ML-r2SCAN meta-GGA gives Ca₂TaSi₆N₁₁ (P4bm) a rigidity modulus of 92 GPa.

ML-GGA-PBEsol gives Zn₁₈Co₁₀Cu₃Pd₆Au₅ (I4̄) a rigidity modulus of 48 GPa.

ML-r²SCAN+rVV10 gives K₂OsO₃ (P6₃/mcm) a rigidity modulus of 21 GPa.

ML-r2SCAN meta-GGA gives La3Ti5Al4Ge6 (Pmmm) a rigidity modulus of 69 GPa.

ML-r2SCAN meta-GGA predicts that Cs₃MnO₃ (P1̄) has a rigidity modulus of 11 GPa.

ML-r²SCAN+rVV10 predicts that NdMn₂Ga₂BrF₁₂ (P4/nbm) has a rigidity modulus of 35 GPa.

ML-r2SCAN meta-GGA gives Sc₂Zr₃In₃ (P1̄) a rigidity modulus of 42 GPa.

ML-r2SCAN meta-GGA gives PuTcB₂ (Pnma) a rigidity modulus of 112 GPa.

ML-GGA-PBEsol gives Tb₃Sc₂Fe₁₂B₄ (P1̄) a rigidity modulus of 70 GPa.

ML-r2SCAN meta-GGA gives Mg8CuAu2 (C2/m) a rigidity modulus of 28 GPa.

ML-r2SCAN meta-GGA predicts that Li₅BaAl₂ (R3m) has a rigidity modulus of 11 GPa.

ML-r2SCAN meta-GGA gives LaGeNbO₆ (Cm) a rigidity modulus of 54 GPa.